# Machine-learning estimates (not calculations)

When CoCrO4Cl (P-1, triclinic) is calculated with ML-r²SCAN, the predicted E_gap is 0.88 eV.
When an Au2Bi/4H-SiC(000-1) stack is calculated with ML-r²SCAN, the energy per unit interface area is 1.22 J/m2.
When Ca4HfN4 (P-1) is calculated with ML-r²SCAN, the electron band mass is 0.45 m₀.
When Li2LaPuO2Se2 (Cmmm, orthorhombic) is calculated with ML-r2SCANh, the predicted E_gap is 1.77 eV.
When lanthanum boron oxynitride glass (La0.87B0.13O0.673N0.551) is calculated with ML-r2SCAN+rVV10 (remark: a learned potential made the glass), the E-modulus is 67 GPa.
We ran ML-r²SCAN on CaAgAu2Al2 (P-3m1) and found that its ΔH_f is -0.53 eV per atom.
When In0.4375Ga0.5625As0.9375P0.0625/ZnS0.625Se0.125Te0.25 on In0.4375Al0.5625As(001) is calculated with ML-HSE06 with spin–orbit coupling (remark: this method failed a lab check), the barrier height for holes going from In0.4375Ga0.5625As0.9375P0.0625 to ZnS0.625Se0.125Te0.25 is 0.48 eV.
When Ca2Zr2CrSi4OsO18 (R3, rhombohedral) is calculated with ML-r²SCAN, the electron band mass is 11.7 m₀.
When amorphous Sc0.8Ta0.2O1.7 deposited on 4H-SiC is calculated with ML-r2SCAN with hybrid band edges (remark: a learned potential made the glass; this method failed a lab check), the conduction band discontinuity (Sc0.8Ta0.2O1.7 relative to 4H-SiC) is 0.50 eV.
When a RuGa/AlAs(001) stack is calculated with ML-r²SCAN, the energy per unit interface area is 0.89 J/m2.
When GeP2Se6 (P2, monoclinic) is calculated with ML-r2SCAN and r2SCAN+rVV10, the static ε_r is 12.6.
We ran ML-r2SCAN+rVV10 on Zr0.47Se0.39Sn0.14 glass (remark: a learned potential made the glass) and found that its E-modulus is 70 GPa.